Estimates, from a fitted model

compound | ML-estimated atomic volume [Å³]
SrZnSSe, 24.3
Bi7Ni12Pr8Ce21, 27.5
CsCa0.9Tm0.1I3, 44.9
LaNiSe2O, 18.79
rhombohedral Ce3Ba2IF3 (R3), 28.1
cubic Si11Co2 (I-43m), 15.13
Ca0.59Eu0.41ZrO3, 13.23
monoclinic ErAgO2 (C2/c), 15.82
Sr4MoO4F6, 15.01
Na2FeMo2H4O10, 11.64
Rb10Ge2O9, 21.6
Na2Zn2Co2P2O11, 10.62
TlK3I6, 44.1
FeLi3C6Cl6, 18.85
CeNaSe2, 27.6
orthorhombic SbHO2 (Pnma), 13.56
V5Ga2RbO16, 14.86
rhombohedral BaO6TiY2 (R-3c), 13.64
ReCuRbSe3, 25.7
Sr0.02SPb0.98O4, 13.39
V8LaS6Cl4, 18.02
B2Bi5Cu6, 18.97
HgCs2Sb9S9, 29.4
CS2OF5, 15.48
SrBPt3, 16.13
WZrO2, 11.95
FeN2O4, 12.55
Gd2CuPd2, 20.3
VCdHO3, 11.01
FeYb3Ge2, 21.5
Ba2CaMgIn2F14, 14.01
Tl4SiS4, 26.9